ML estimates for real and hypothetical materials (not simulated directly).

With ML-r²SCAN+rVV10 with HSE06 band edges, we obtain for the ML PtTe2/Zr (0001) interface (remark: this method failed a lab check) an electron barrier of 1.00 eV.
With ML-r²SCAN+rVV10 with HSE06 band edges, we obtain for the ML WS2/Zr (0001) interface (remark: this method failed a lab check) an electron barrier of 0.76 eV.
Calculations on the ML WSSe (S side down)/PdBi2 interface with ML-r²SCAN+rVV10 with HSE06 band edges (remark: this method failed a lab check) yield an electron barrier of 0.26 eV.
Calculations on the ML WS2/As (01-12) interface with ML-r²SCAN+rVV10 with HSE06 band edges (remark: this method failed a lab check) yield an electron barrier of 0.65 eV.